# Properties predicted by machine learning (not calculations)

At the ML-HSE06 level, Y7TlCl12 [#148] shows an estimated band-gap energy of 0.51 eV.